PtGe/InGaP2(110) interface / ML-r2SCAN / interface energy: 0.6 J/m²
Be/F-terminated diamond(001) interface / ML-r2SCAN / interface energy: -2.5 J/m²
Y5Sn3/Si(110) interface, with interfacial Ti / ML-r2SCAN / interface energy: 0.1 J/m²
RhGa/SiGe(001) interface / ML-r2SCAN / interface energy: 0.6 J/m²
NiAs2/CdTe(001) interface / ML-r2SCAN / interface energy: 1.0 J/m²
LaZn5/β-Ga2O3(010) interface / ML-r2SCAN / interface energy: -0.2 J/m²
MoRh3/β-Ga2O3(010) interface / ML-r2SCAN / interface energy: 2.2 J/m²
ZrRh3/diamond(111) interface / ML-r2SCAN / interface energy: 3.3 J/m²
PtSn4/4H-SiC(000-1) interface / ML-r2SCAN / interface energy: 1.6 J/m²
Nb3Ge/InGaAs2(001) interface / ML-r2SCAN / interface energy: 0.3 J/m²
YIr/Ga2AsP(001) interface / ML-r2SCAN / interface energy: -0.3 J/m²
V2H/N-terminated diamond(001) interface / ML-r2SCAN / interface energy: 1.5 J/m²
Y2Au/SiGe(001) interface / ML-r2SCAN / interface energy: -0.8 J/m²
Ni2Ge on InP(001) / ML-r2SCAN / interface energy: 0.8 J/m²
TaNi2/Cd2SeTe(001) interface / ML-r2SCAN / interface energy: 1.1 J/m²
RhPb/SiGe(110) interface / ML-r2SCAN / interface energy: -0.3 J/m²
VCoSi on 3C-SiC(110) / ML-r2SCAN / interface energy: 2.9 J/m²
Ti2Pd/GaP(001) interface / ML-r2SCAN / interface energy: -0.2 J/m²
LaPd5/AlAs(110) interface / ML-r2SCAN / interface energy: 0.0 J/m²
HfNi2Si2/ZnO(10-10) interface / ML-r2SCAN / interface energy: -0.1 J/m²
ScGa/Si(001) interface / ML-r2SCAN / interface energy: 0.1 J/m²
Ca5Si3/GaP(110) interface / ML-r2SCAN / interface energy: -0.4 J/m²
VRh3/InP(110) interface / ML-r2SCAN / interface energy: 0.1 J/m²
Tl/InP(110) interface / ML-r2SCAN / interface energy: 0.6 J/m²